# Surrogate-model predictions

ML-HSE06 run on KLuSe2 (R-3m, no. 166), Se vacancy (remark: further charges may be stable) finished: transition level above valence band (+1/0) = 2.37 eV
ML-r2SCAN with HSE06 band edges run on Cu2InAlS4 (I-4, no. 82), Co substitutional on Cu (remark: further charges may be stable) finished: transition level above valence band (+1/0) = 1.29 eV
ML-HSE06 run on Cd2ZnTe2Se (Cmc21, no. 36), Ga substitutional on Zn (remark: further charges may be stable) finished: transition level above valence band (+1/0) = 1.75 eV
ML-HSE06 run on Cd4Se3S (Pmn21, no. 31), Gd substitutional on Cd (remark: further charges may be stable; 4f levels left out) finished: transition level above valence band (+1/0) = 1.72 eV
ML-r2SCAN with HSE06 band edges run on Sr6Lu6ZrO17 (C2/m), interstitial Zr (remark: further charges may be stable) finished: transition level above valence band (+1/0) = 4.73 eV
ML-HSE06 run on Co13O16 (R-3m, no. 166), O vacancy (remark: further charges may be stable) finished: transition level above valence band (+1/0) = 1.13 eV
ML-DD-RSH-CAM run on BaBi2B4O10 (P21/c, no. 14), N substitutional on Bi (remark: further charges may be stable) finished: transition level above valence band (+1/0) = 1.75 eV
ML-r2SCAN+rVV10 with HSE06 band edges run on SnZnSe2 (Pmn21, no. 31), antisite Zn on the Se sublattice (remark: further charges may be stable) finished: transition level above valence band (+1/0) = 0.65 eV